Surrogate-model predictions

GaSb [F-43m, no. 216], diffusion of interstitial Ti, zinc-blende, q=+1 by ML-predicted r2SCAN => migration barrier 1.32 eV
ZnSe [F-43m], Ru migration by the interstitial mechanism, zinc-blende, charge 0 by ML-estimated r2SCAN => migration barrier 0.89 eV
Ge [Fd-3m, no. 227], Ge-vacancy-assisted migration of Ge-site Cl, diamond-cubic, q=+1 by surrogate HSE06 => migration barrier 1.77 eV
CaF2 [Fm-3m], As migration by the interstitial mechanism, fluorite-type, charge +1 by surrogate HSE06 => migration barrier 1.12 eV
TiN [Fm-3m, no. 225], Ti-vacancy-assisted migration of Ti-site O, rock-salt by ML-estimated r2SCAN => migration barrier 3.68 eV
GaP [F-43m], Br migration by the interstitial mechanism, zinc-blende, charge +1 by ML-predicted HSE06 => migration barrier 1.28 eV
Ti [P6_3/mmc, no. 194], Ti-vacancy-assisted migration of Ti-site O, hcp by ML-estimated r2SCAN => migration barrier 1.31 eV
AlAs [F-43m], C migration by the vacancy mechanism, zinc-blende, on As's site, paired with a vacancy of As, charge -2 by ML-predicted r2SCAN => migration barrier 2.55 eV
SiC [P6_3mc, no. 186], diffusion of interstitial Zr, 4H, q=+2 by ML-predicted HSE06 => migration barrier 2.36 eV
SiGe [F-43m, no. 216], diffusion of interstitial Nb, ordered zinc-blende, q=0 by ML-HSE06 => migration barrier 2.1 eV
ZrO2 [P4_2/nmc, no. 137], diffusion of interstitial vanadium, tetragonal, q=0 by estimated r2SCAN => migration barrier 1.73 eV
MgO [Fm-3m, no. 225], O-vacancy-assisted migration of O-site Cl, rock-salt, q=+3 by ML-estimated HSE06 => migration barrier 2.28 eV
HfO2 [Pca2_1, no. 29], diffusion of interstitial Pd, polar orthorhombic, q=0 by ML-r2SCAN => migration barrier 1.17 eV
ZnO [P63mc], Ni migration by the interstitial mechanism, wurtzite, charge 0 by ML-r2SCAN => migration barrier 0.7 eV
GeO2 [P4_2/mnm, no. 136], Ge-vacancy-assisted migration of Ge-site Lu, rutile, q=-5 by ML-predicted r2SCAN => migration barrier 2.7 eV
YOF [R-3m, no. 166], diffusion of interstitial Br, rhombohedral, q=-1 by ML-estimated HSE06 => migration barrier 1.48 eV
Y2O3 [Ia-3, no. 206], diffusion of interstitial Ga, bixbyite, q=-1 by ML-r2SCAN => migration barrier 1.03 eV
TiSi2 [Fddd, no. 70], Si-vacancy-assisted migration of Si-site Bi, C54 by estimated r2SCAN => migration barrier 1.53 eV
AlN [P6_3mc, no. 186], N-vacancy-assisted migration of N-site Br, wurtzite, q=-1 by ML-estimated HSE06 => migration barrier 4.99 eV
La2O3 [P-3m1, no. 164], diffusion of interstitial vanadium, hexagonal, q=+3 by surrogate r2SCAN => migration barrier 1.61 eV
GaN [P63mc], W migration by the interstitial mechanism, wurtzite, charge +6 by ML-r2SCAN => migration barrier 2.09 eV
BN [P63/mmc], Cd migration by the interstitial mechanism, hexagonal, charge +2 by ML-predicted r2SCAN => migration barrier 0.32 eV
C [Fd-3m, no. 227], C-vacancy-assisted migration of C-site Sc, diamond-cubic, q=-2 by ML-estimated HSE06 => migration barrier 7.99 eV
YF3 [Pnma, no. 62], diffusion of interstitial B, orthorhombic, q=+3 by ML-estimated r2SCAN => migration barrier 1.06 eV
LiTaO3 [R3c, no. 161], diffusion of interstitial Nb, rhombohedral, q=+2 by ML-estimated r2SCAN => migration barrier 2.33 eV
GaAs [F-43m], Sc migration by the interstitial mechanism, zinc-blende, charge +3 by ML-r2SCAN => migration barrier 1.48 eV
CdTe [F-43m, no. 216], diffusion of interstitial Ta, zinc-blende, q=+2 by ML-predicted r2SCAN => migration barrier 1.29 eV
Sc2O3 [Ia-3, no. 206], O-vacancy-assisted migration of O-site I, bixbyite, q=+1 by ML-estimated r2SCAN => migration barrier 2.9 eV
Si3N4 [P63/m], Be migration by the interstitial mechanism, β-phase, charge 0 by surrogate r2SCAN => migration barrier 0.61 eV
Mo [Im-3m, no. 229], Mo-vacancy-assisted migration of Mo-site O, bcc by estimated r2SCAN => migration barrier 1.19 eV
HfZrO4 [Pc, no. 7], diffusion of interstitial Sr, ordered ferroelectric, q=+2 by ML-estimated HSE06 => migration barrier 1.92 eV
InGaZnO4 [P2/m, no. 10], diffusion of interstitial Bi, ordered crystalline, q=+3 by estimated r2SCAN => migration barrier 1.41 eV